Neural-network predictions for materials that may not exist (not first-principles results)

| compound | space group | system | functional | remark | charge-state transition level (+/0) referenced to the VBM [eV] |
|---|---|---|---|---|---|
| NbS3 | P-1, no. 2 | P_S center | ML-DFT-HSE06 | further charges may be stable | 0.51 |
| Ta2Mg4O9 | P-3c1, no. 165 | Mg_i center | ML-r2SCAN with HSE06 band edges | further charges may be stable | 5.03 |
| AlScO3 | Pnma, no. 62 | As_O center | ML-DFT-HSE06 | further charges may be stable | 3.23 |
| Ti7Pb24W2O44 | P-1 | Cl on O's site | ML-r2SCAN with HSE06 band edges | further charges may be stable | 1.09 |
| GdIn3C3 | P63/mmc | Sc on Gd's site | ML-DFT-HSE06 | further charges may be stable | 0.01 |
| CdHgSi2As4 | P2221, no. 17 | As_Cd center | ML-r2SCAN+rVV10 with HSE06 band edges | further charges may be stable | 0.83 |
| CdGeP2 | I-42d | Fe on Cd's site | ML-r2SCAN with HSE06 band edges | further charges may be stable | 0.15 |
| Zn2SeS | P-4m2 | V on Zn's site | ML-r2SCAN with HSE06 band edges | further charges may be stable | 1.56 |
| Al2Zn3Se6 | R3, no. 146 | Se_Al center | ML-DFT-HSE06 | further charges may be stable | 0.80 |
| AuK5As2 | P63/mmc, no. 194 | V_As center | ML-DFT-HSE06 | further charges may be stable | 1.04 |
| ZnCdGe2As4 | I-4 | Ge on Zn's site | ML-DFT-HSE06 | further charges may be stable | 0.70 |
| Mo2HfO8 | P-31c, no. 163 | Pd_O center | ML-r2SCAN+rVV10 with HSE06 band edges | further charges may be stable | 3.14 |
| NbCs6Sb3 | P21/m, no. 11 | V_Sb center | ML-DFT-HSE06 | further charges may be stable | 0.88 |
| BaCuGaP2 | P21/c | interstitial Li | ML-DFT-HSE06 | further charges may be stable | 0.78 |
| stannite SnZnAg2S4 | - | Ba_Ag center | ML-r2SCAN with HSE06 band edges | further charges may be stable | 1.31 |
| HfNBr | R-3m, no. 166 | V_Br center | ML-DD-RSH-CAM | further charges may be stable | 3.10 |
| Mg2Si2AsP3 | C2 | Co on Mg's site | ML-r2SCAN with HSE06 band edges | further charges may be stable | 0.21 |
| CdSn2Se3 | Cc, no. 9 | In_Cd center | ML-r2SCAN+rVV10 with HSE06 band edges | further charges may be stable | 1.05 |
| Bi2ScNaCs2 | Ibam, no. 72 | O_Bi center | ML-DFT-HSE06 | further charges may be stable | 0.88 |
| Ba3Ge2Se2 | Amm2, no. 38 | Ge_Se center | ML-DFT-HSE06 | further charges may be stable | 0.48 |
| GaLiTe2 | I-42d, no. 122 | Li_i center | ML-DFT-HSE06 | further charges may be stable | 2.34 |
| GaAlP2 | P-4m2 | Si on Ga's site | ML-DFT-HSE06 | further charges may be stable | 2.22 |
| Ge3N4 | P63/m, no. 176 | Se_N center | ML-r2SCAN with HSE06 band edges | further charges may be stable | 3.18 |
| Mg2SiO4 | Fd-3m | Ni on Mg's site | ML-DD-RSH-CAM | further charges may be stable | 2.60 |